Estimates for ideal, clean interfaces

When Im-3m W(110) on Pm-3m YbPd(111) is calculated with ML-predicted r2SCAN+rVV10, the work of interfacial separation is 3.4 J/m2. We ran ML-predicted r2SCAN+rVV10 on Ti-terminated tetragonal perovskite-type PbTiO3(100) covered by Ti(0001) (remark: this method failed a lab check: a work of adhesion's change between two substrates) and found that its work of separation (WoS) is 3.6 J/m2. We ran ML-predicted r2SCAN+rVV10 on the SnO2(110)/InSb(100) interface and found that its work of interfacial separation is 1.2 J/m2. We ran ML-predicted r2SCAN+rVV10 on Cmcm ZrSi(001) on I-42d CuPN2(110) (remark: this method failed a lab check: work of separation) and found that its work of interfacial separation is 2.5 J/m2.